Estimated by a model fitted to DFT

Calculations on a nearest-neighbor pair of lutetium in place of one hafnium atom and lithium substituting for hafnium in monoclinic HfO2 with surrogate HSE06 (remark: shallow levels aren't counted) yield a transition level above valence band (+2/+1) of 0.18 eV.

Calculations on a single Cl atom replacing C directly beside a single Co interstitial in 4H-SiC with surrogate HSE06 yield a binding energy (positive if they attract) (Cl_C(+3) + Co_i(+1) → Cl_C–Co_i(+4)) of -1.57 eV.

With ML-HSE06, we obtain for the 1NN complex of Se occupying one N site with the K interstitial in wurtzite GaN (P63mc) a complex binding energy with E_F at the valence band's top of -0.41 eV.

Calculations on carbon replacing a zirconium atom paired with a P_Hf substitution in Hf0.5Zr0.5O2 in hafnia's polar orthorhombic form, with Hf and Zr in alternate (001) planes with ML-predicted HSE06 (remark: shallow levels aren't counted) yield a location of ε(-5/-7) above the valence band edge of 5.54 eV.

With estimated r2SCAN, we obtain for interstitial magnesium diffusion in ZrO2 (P42/nmc) (tetragonal, charge +2) a hopping barrier for long-range diffusion of 2.08 eV.

With estimated HSE06, we obtain for the C_Al-C_O complex in θ-Al2O3 (remark: shallow levels aren't counted) a +1/0 thermodynamic level (from VBM) of 3 eV.